crystal; symmetry; method; hole mass (along c) [m_e]
CaThH6; P-31c; ML-r2SCAN+rVV10; 0.72
TlNpF5; Immm; ML-r2SCAN; 28.2
KUGeO5; C2/c; ML-r2SCAN+U; 28.5
ordered Cs0.5Na0.5BeF3; C2; ML-r2SCAN; 11.7
Cs2GdScSeS3; P-3m1; ML-r2SCAN+rVV10; 7.0
P2N6H10S; P21/c; ML-r2SCAN+rVV10; 4.3
Ca2MnSb2; Ibam; ML-r2SCAN; 0.68
K3La3HfS8; R-3m; ML-r2SCAN+rVV10; 8.0
Cs3K4TlI8; C222_1; ML-r2SCAN+rVV10; 2.72
Hf2TiBi2Se3S6; C2/m; ML-r2SCAN+rVV10; 0.65
CaSi4O9; P-6c2; ML-r2SCAN; 1.15
Sr4Bi2O; I4mm; ML-r2SCAN; 2.21
Cs2KI7; I4/mmm; ML-r2SCAN+rVV10; 1.54
Sr2TmAlS5; Cmc2_1; ML-r2SCAN; 1.95
NaLiOsBr6; P-31c; ML-r2SCAN+rVV10; 4.9
CaMg2Se3; Immm; ML-r2SCAN+rVV10; 0.63